A fitted model's guesses for possibly hypothetical materials (not simulated directly):

With ML-DFT (r2SCAN), we obtain for tantalum niobium vanadium nitride (TaNb2VN) (P4/mmm) a shear elastic modulus of 103 GPa.
With ML-r²SCAN+rVV10, we obtain for Cd6 O5 S1 (C2/m) a shear elastic modulus of 43.2 GPa.